Surrogate-model predictions

monoclinic HfO2 in P21/c, Lu on Hf's site next to P on O's site by ML-estimated HSE06 (remark: shallow levels aren't counted) => position of the +4/+2 level above the VBM 2.17 eV
alpha-Al2O3 in R-3c, C on O's site next to Li on Al's site by ML-predicted HSE06 => complex binding energy for total charge +6 3.81 eV
wurtzite GaN, nearest-neighbor pair of Cl substituting for N and B replacing a Ga atom by ML-estimated HSE06 => binding energy (positive if they attract) (Fermi level at mid-gap) 1.06 eV
β-Ga2O3, Be substituting for Ga paired with K on the Ga site by ML-predicted HSE06 => Fermi-level-dependent binding energy at the host's own trapped hole's level 1.17 eV
silicon, nearest-neighbor pair of a Mn atom at an interstitial site and interstitial Mn by ML-HSE06 (remark: shallow levels aren't counted) => +1/0 ionization level above the VBM 0.87 eV
α-quartz GeO2 in P3121, complex of a F_O substitution and interstitial iron by ML-HSE06 (remark: shallow levels aren't counted) => ε(0/-1) above the valence band maximum 4.94 eV
ZB InP, Be on In's site next to interstitial F by ML-HSE06 => complex binding energy with E_F at the valence band's top 0.89 eV
wurtzite AlN in P63mc, interstitial Cl next to interstitial vanadium (V, which isn't a vacancy) by surrogate DFT-HSE06 (remark: shallow levels aren't counted) => (+3/+2) CTL above the VBM 1.51 eV